Estimates, from a fitted model

For each compound: ML-estimated refractive index; ML-estimated incompressibility [GPa]; ML-estimated thermal conductivity κ [W/(cm K)]; ML-estimated Young's modulus [GPa]; ML-estimated atomic volume Ω [Å³]
MgH12Br2O6 | 1.55, 22.3, 0.016, 27, 11.0
BaHfF6 (barium hexafluorohafnate) | 1.51, 50, 0.021, 64, 14.6
Be3Ga2Si3O12 | 1.73, 181, 0.076, 250, 9.3
Ca3Co2Si3O12 | 1.86, 165, 0.062, 240, 10.6
KHoSF2 | 1.81, 59, 0.032, 90, 19.4
Li3AsSe3 | 2.37, 24.3, 0.011, 30, 21
K2Mn2Se3O12 | 1.68, 37.9, 0.018, 51, 14.8
NH4CdI3 | 1.97, 12.4, 0.0078, 15, 23
Na2Ni2S3O12 | 1.61, 60, 0.036, 90, 11.4
NF3 (trifluoramine) | 1.28, 3.77, 0.020, 7.2, 15.7
MnBBr4F3 | 1.75, 10.7, 0.012, 14, 24
CsC2O4NH6W2 | 1.79, 21.5, 0.013, 30, 12.5
Sm3OsF13 | 1.57, 71, 0.014, 80, 13.7
Pb2Cl1.95CF0.05O3 | 2.09, 37.7, 0.0074, 39, 18.2
Al2SiO4.5F1.5H0.09 | 1.61, 168, 0.09, 280, 9.4
Cs2TbNaF6 | 1.47, 36.4, 0.011, 49, 18.7
Rb2LiTiF6 (Fm-3m) | 1.46, 42.1, 0.014, 58, 14.5
Ba2B2Se3O2 (P2_1/c) | 2.03, 30.4, 0.015, 36, 24
AgZn(SH)3·3H2O | 1.79, 22.8, 0.008, 24, 12.0
Nb0.43Sb0.57BO4 | 2.00, 133, 0.09, 220, 10.5
K12Ba3Al2S12 (Ia-3d) | 1.90, 27.3, 0.008, 32, 29
YbCeEuSrO6 | 2.04, 124, 0.026, 150, 14.7
H2BaCSeO3F | 1.72, 33.7, 0.011, 41, 13.5
Sr0.079Ca0.21Cd0.09Pb0.621F2 | 1.70, 61, 0.0073, 65, 15.5